ML estimates for possibly hypothetical materials (not calculations).

When a (11-1)-oriented surface of Mg2ZnAl3 (Cm, monoclinic) is calculated with ML-RPBE, the adsorption energy of atomic carbon at the GGA-RPBE level is 2.72 eV.

We ran an ML model of a calculation of effective masses (r2SCAN on HSE06's structure, without spin-orbit coupling) on BiZnReO6 (P2_12_12, orthorhombic) and found that its average effective mass of holes is 2.40 m₀.

When amorphous Pt83Ga17 oxide is calculated with ML-r2SCAN+rVV10 (remark: a learned potential made the glass), the formation energy is -1.20 eV per atom.

We ran ML-r2SCAN+rVV10 on the LiNb2S4 bilayer (remark: this method failed a lab check) and found that its separation energy per unit area is 0.388 J/m2.

We ran ML-r2SCAN+rVV10 on a (100)-oriented surface of BiAl2S4 (P4/nnc, tetragonal) and found that its VBM depth below vacuum is 6.58 eV.

When ZrCoAs2 (P4/mmm, tetragonal) is calculated with ML-r²SCAN, the estimated VBM–CBM gap is 0.00 eV.

We ran ML-r²SCAN on copper containing dissolved strontium at 850 kelvin and found that its free energy change per solute atom on segregation from the bulk to grain boundaries is -1.93 eV.

We ran ML-r2SCAN+rVV10 on bilayer SrCl2 (remark: this method failed a lab check) and found that its separation energy per unit area is 0.266 J/m2.

When Mg3BiAs2P (P6_3/mmc, hexagonal) is calculated with ML-r2SCAN and r2SCAN+rVV10, the ε∞ is 13.5.

When InGaP2(001) contacted by VN is calculated with ML-r²SCAN, the interface energy is 0.78 J/m2.

When amorphous Ge25Si7S40Se28 is calculated with an ML model of a learned potential, the density (d) is 2.86 g/cc.

We ran ML-r²SCAN on a neutral Pd vacancy in TiPdBi (Pnma) (Pd-rich) and found that its defect formation enthalpy ΔHf is 1.14 eV.

We ran ML-r2SCAN+U on CaMn2SiN4 (C2/c, monoclinic) and found that its estimated VBM–CBM gap is 0.58 eV.

When MgAl2GeP4 (Cmcm, orthorhombic) (T/K = 300) is calculated with ML-r²SCAN, the κ_lat without phonon-isotope scattering is 16.8 W m-1 K-1.

We ran ML-r2SCAN with HSE06's shift on amorphous Al52Hf24Ca13Mo11 oxide (remark: a learned potential made the glass; this method failed a lab check) and found that its estimated Tauc gap is 4.18 eV.

When amorphous Ge18S68Se14 is calculated with ML-r2SCAN+rVV10 (remark: a learned potential made the glass), the mass per unit volume is 2.69 g/cc.